Properties predicted by machine learning for materials that may not exist (not simulated directly).

| Formula | Symmetry | System | Theory | Remark | Result |
|---|---|---|---|---|---|
| YGaO$_{3}$ on an InGaAs$_{2}$ substrate | - | - | ML-r2SCAN with hybrid band edges | a learned potential made the glass; this method failed a lab check | conduction band discontinuity (barrier for electrons) 1.87 eV |
| clinopyroxene CaMgGe$_{2}$O$_{6}$ | - | - | ML-HSE06 with spin-orbit coupling where it matters, over all directions | - | effective mass of electrons 0.41 m_0 |
| LaGaSe2 | P21/m | - | ML-r2SCANh | - | static ε$_{r}$ 29.3 |
| In0.125Al0.875As0.625Sb0.375/Zn0.125Mg0.875S on InAs0.625P0.375(001) | - | - | ML-HSE06 + SOC | this method failed a lab check | hole barrier from the first layer into the second layer 2.13 eV |
| cubic K$_{2}$O(110) on rhombohedral MgAl$_{2}$Se$_{4}$(0001) | - | - | ML-r2SCAN+rVV10 with HSE06 band edges | - | hole barrier from the film into the substrate 1.08 eV |
| GaP0.6875Sb0.3125/In0.25Al0.75As0.25P0.75 on GaAs0.5P0.5(110) | - | - | ML-HSE06 + SOC | this method failed a lab check | hole barrier from the first layer into the second layer 0.97 eV |
| ScNiGe | Pnma | neutral missing Ni atom (VNi), Ni-rich regime | ML-r²SCAN | - | energy of formation 1.53 eV |
| orthorhombic GdAlO$_{3}$(110) on thortveitite-type Lu$_{2}$Si$_{2}$O$_{7}$(110) | - | - | ML-r2SCAN+rVV10 with HSE06 band edges | 4f levels left out | hole barrier from the film into the substrate 0.15 eV |
| NaNdO$_{2}$(101) surface | I4$_{1}$/amd | from the bulk band edges | ML-HSE06 | 4f levels left out | ionisation energy 5.49 eV |
| In$_{0.0625}$Al$_{0.125}$Ga$_{0.8125}$As/In$_{x}$Al$_{1-x}$As (x = 0.3125) interface (substrate: GaAs$_{0.75}$P$_{0.25}$(001)) | - | - | ML-HSE06 + SOC | this method failed a lab check | electron barrier from the first layer into the second layer 0.01 eV |
| amorphous As42Y41Sc17 oxynitride with 8% N | - | - | an ML model of a learned potential | - | ρ 4.54 g cm⁻³ |
| K$_{5}$LiBi$_{2}$ | P6$_{3}$/mmc | Bi hopping between interstitial positions, path: the easiest | ML-HSE06 on a learned potential's paths | - | migration barrier E$_{m}$ 0.46 eV |
| BL SnCu$_{2}$S$_{4}$ | - | - | ML-r2SCAN+rVV10 | this method failed a lab check | ideal work of separation 0.370 J/m2 |
| non-crystalline Si$_{0.69}$Sc$_{0.31}$O$_{1.56}$N$_{0.19}$ | - | - | ML-r²SCAN | a learned potential made the glass | estimated gap with tail states 3.60 eV |
| Ca$_{5}$ZnO$_{6}$ | C2 | - | ML-r2SCAN+rVV10 | - | ΔH$_{f}$ -2.95 eV/atom |
| non-crystalline Ga$_{49}$Si$_{9}$Sb$_{5}$Te$_{12}$S$_{25}$ (at.%) | - | - | ML-r2SCAN+D3 | a learned potential made the glass | estimated band gap excluding tail states 1.60 eV |